ML-DFT-r2SCAN predicts that cubic Sc₂MgO₄ (311) [Fd3̄m, #227] (from the bulk band edges) has an IP of 6.06 eV.

ML-DFT-HSE06 predicts that the (012) surface of CuNb2O6 [P-1] (from the bulk band edges) has an IP of 8.53 eV.

ML-DFT-HSE06 gives monoclinic C₃H₁₆As₂N₂O₈ (100) [C2/c, #15] (from the bulk band edges) an IP of 7.24 eV.

ML-DFT-HSE06 predicts that orthorhombic La₄N₂Se₃ (101) [Pnnm, #58] (from the bulk band edges) has an IP of 4.96 eV.